monoclinic CaTi2SnO6 [P2_1/m] | ML-r²SCAN | shear modulus μ: 73 GPa